Approximate values from a learned model for materials that may not exist

HgCdS2 in P21/m
functional: ML-r2SCAN+rVV10 shifted to the HSE06 gap
refractive index at a wavelength of 589 nm: 2.9

Na1 S4 Sc1 W1 in P2_1/m, No. 11
functional: ML-r2SCAN+rVV10 shifted to the HSE06 gap
refractive index at a wavelength of 589 nm: 3.0

Cl4 Li1 Na2 Rb1 in Cmcm, No. 63
functional: ML-r2SCAN+rVV10 shifted to the HSE06 gap
refractive index at a wavelength of 589 nm: 1.6

Ge1 Li1 O7 P1 Pb1 in I-4, No. 82
functional: ML-r2SCAN shifted to the HSE06 gap
refractive index at a wavelength of 589 nm: 1.9

Cs3WF8 in R3
functional: ML-r2SCAN+U shifted to the HSE06 gap
refractive index at a wavelength of 589 nm: 1.6

Cl1 Se1 Y1 in Pmmn, No. 59
functional: ML-r2SCAN+rVV10 shifted to the HSE06 gap
refractive index at a wavelength of 589 nm: 2.3

Mo2 S6 Zr1 in P-6m2, No. 187
functional: ML-r2SCAN+rVV10 shifted to the HSE06 gap
refractive index at a wavelength of 589 nm: 4.0

Ca2 Lu1 O6 Ta1 in R-3, No. 148
functional: ML-r2SCAN shifted to the HSE06 gap
refractive index at a wavelength of 589 nm: 2.0

Si8C8H3 in P6_3, No. 173
functional: ML-r2SCAN shifted to the HSE06 gap
refractive index at a wavelength of 589 nm: 2.4

scheelite YPO4
functional: ML-r2SCAN+U shifted to the HSE06 gap
refractive index at a wavelength of 589 nm: 1.8

YMnTeO6 in Cc
functional: ML-r2SCAN+U shifted to the HSE06 gap
refractive index at a wavelength of 589 nm: 2.0

In7 Pr3 Ra6 Se21 in P2/c, No. 13
functional: ML-r2SCAN+rVV10 shifted to the HSE06 gap
refractive index at a wavelength of 589 nm: 2.7

Cd1 F2 O2 Pb2 in C2/m, No. 12
functional: ML-r2SCAN+rVV10 shifted to the HSE06 gap
refractive index at a wavelength of 589 nm: 2.1

BaClF10 in P21/c
functional: ML-r2SCAN+rVV10 shifted to the HSE06 gap
refractive index at a wavelength of 589 nm: 1.8

Cs1 N2 Na1 O6 in C2/m, No. 12
functional: ML-r2SCAN shifted to the HSE06 gap
refractive index at a wavelength of 589 nm: 1.6

Cl4 H24 N2 Pb1 Si8 in P-1, No. 2
functional: ML-r2SCAN shifted to the HSE06 gap with spin–orbit coupling
refractive index at a wavelength of 589 nm: 1.8

Fe1 O6 Ti2 Zn1 in P4_2/nmc, No. 137
functional: ML-r2SCAN+U shifted to the HSE06 gap
refractive index at a wavelength of 589 nm: 2.4

Fe1 Mn1 N3 O12 Ti1 in R3c, No. 161
functional: ML-r2SCAN+U shifted to the HSE06 gap
refractive index at a wavelength of 589 nm: 1.9

F11 Fe10 O9 in P1, No. 1
functional: ML-r2SCAN+U shifted to the HSE06 gap
refractive index at a wavelength of 589 nm: 2.2

Cl6 Fe1 K1 Mg1 in P312, No. 149
functional: ML-r2SCAN shifted to the HSE06 gap
refractive index at a wavelength of 589 nm: 1.8

H15 O12 Sn16 Ti2 in C2/m, No. 12
functional: ML-r2SCAN+rVV10 shifted to the HSE06 gap
refractive index at a wavelength of 589 nm: 2.8

Be2B2O5 in Pna21
functional: ML-r2SCAN shifted to the HSE06 gap
refractive index at a wavelength of 589 nm: 1.7

C3 Cd1 N3 O3 Rb1 in Pnma, No. 62
functional: ML-r2SCAN shifted to the HSE06 gap
refractive index at a wavelength of 589 nm: 1.7

Br4 F2 Rb2 Zr1 in C2/m, No. 12
functional: ML-r2SCAN+rVV10 shifted to the HSE06 gap
refractive index at a wavelength of 589 nm: 1.8